{"formula": "cubic NaNiBi4Te4", "sg": "Im-3m, No. 229", "xc": "ML-r²SCAN", "bulk modulus [GPa]": 46}
{"formula": "amorphous La0.68Si0.18Ba0.14O1.52", "xc": "ML-r2SCAN with HSE06's shift", "remark": "a learned potential made the glass; this method failed a lab check", "estimated Tauc gap [eV]": 5.1}
{"formula": "orthorhombic Pd5Pt6Ga (001)", "sg": "Immm, No. 71", "xc": "ML-r²SCAN", "surface energy [J/m2]": 1.8}
{"formula": "monoclinic BiSb3Se6", "sg": "P21/m, No. 11", "xc": "an ML model of an optimally tuned hybrid with spin-orbit coupling", "estimated band gap [eV]": 0.7}